Surrogate-model predictions

formula & functional & remark & work of separation W$_{sep}$ [J/m2] \\
\hline
ruthenium (0001) deposited on calcium tungstate (112) & estimated r2SCAN+rVV10 & this method failed a lab check: a work of adhesion's change between two substrates & 0.94 \\
film of rhenium (10$\bar{1}$0) on InGaN$_{2}$ (010) [wurtzite (10-10)] & estimated r2SCAN+rVV10 & this method failed a lab check: work of separation & 2.88 \\
potassium (110) deposited on aluminum nitride (10$\bar{1}$0) & estimated r2SCAN+rVV10 & this method failed its lab check & 0.83 \\
film of tantalum disulfide (0001) on LaCu$_{2}$ (0001) & estimated r2SCAN+rVV10 & - & 2.46 \\
osmium (0001) deposited on calcium carbonate (10$\bar{1}$4) & estimated r2SCAN+rVV10 & this method failed a lab check: a work of adhesion's change between two substrates & 0.9 \\
CuPd (110) deposited on calcium tungstate (001) & estimated r2SCAN+rVV10 & this method failed a lab check: a work of adhesion's change between two substrates & 0.65 \\
I4/mmm TaNi2(112) on Pm-3n Mo3Ge(100) & estimated r2SCAN+rVV10 & - & 4.82 \\
film of LaMg (100) on zirconium diboride (11$\bar{2}$0) & estimated r2SCAN+rVV10 & - & 2.77 \\
CuPd (110) deposited on CoO-terminated PtCoO$_{2}$ (01$\bar{1}$1) & estimated r2SCAN+rVV10 & this method has passed no lab check, and failed one on pairs that react & 2.53 \\
film of Co$_{2}$Al$_{9}$ (001) on sodium fluoride (100) & estimated r2SCAN+rVV10 & this method failed a lab check: work of separation & 0.82 \\
film of magnesium diboride (0001) on barium sulfide (100) & estimated r2SCAN+rVV10 & this method failed a lab check: work of separation & 0.77 \\
lead (001) deposited on potassium chloride (001) & estimated r2SCAN+rVV10 & this method failed a lab check: a work of adhesion's change between two substrates & 0.23 \\
film of NbIr$_{3}$ (100) on Si$_{3}$Ge (110) [diamond structure (100)] & estimated r2SCAN+rVV10 & this method failed a lab check: work of separation & 4.55 \\
film of platinum disulfide (0001) on hexagonal molybdenum disulfide (0001) & estimated r2SCAN+rVV10 & - & 0.28 \\
film of zirconium tritelluride (001) on tantalum (100) & estimated r2SCAN+rVV10 & - & 2.6 \\
Pnnm Zr2Se(010) on R-3m MoB2(01-12) & estimated r2SCAN+rVV10 & - & 3.51 \\